Neural-network predictions for real and hypothetical materials.

ML-r2SCAN + SOC run on CuHfLaO4 (space group Imma, orthorhombic) finished: valence spin splitting coefficient α = 0.0000 eV Å
ML-HSE06 + SOC run on germanium/Ge0.625Si0.375 heterojunction, coherently strained to (110)-oriented Si finished: predicted second layer's gap = 0.591 eV
ML-r2SCAN meta-GGA run on Au12Hf3Nb3Rb2Sn10 (space group Pm, monoclinic) finished: highest plasma frequency = 3.12 eV
ML-r2SCAN meta-GGA run on RhY2 (space group Pnma, orthorhombic) finished: lowest plasmon = 12.1 eV
ML-r2SCAN meta-GGA run on AuCaCuY (space group Amm2, orthorhombic) finished: volume = 23.4 Å³ per atom
ML-r2SCAN meta-GGA run on Pd6ZrSb (space group P4/mmm) finished: reflectance (633 nm) = 57.0 %
ML-DFT-LDA run on GeO6Sr2Zr (space group P4/mmm, tetragonal) finished: Young's modulus = 289 GPa
ML-r2SCAN meta-GGA run on SrHf27Mo6W12Se11 (space group R-3) finished: reflectance (450 nm) = 47.6 %
ML-r2SCAN meta-GGA run on La6MoO12 (space group R-3) finished: largest atomic moment = 0.63 μB
ML-r2SCAN meta-GGA run on Mn4Nb6Sr3TiZn7 (space group R-3m, rhombohedral) finished: interband ε2 (0.5 eV) = 57
ML-r2SCAN+rVV10 run on CuRbS3Ti (space group Cmcm, orthorhombic), for T = 300 K finished: lattice thermal conductivity (c) = 3.7 W/(m K)
ML-r2SCAN shifted to the HSE06 gap run on NiPtSn2Zr2 (space group I-42d, tetragonal) finished: onset of direct absorption at 1 per μm = 1.35 eV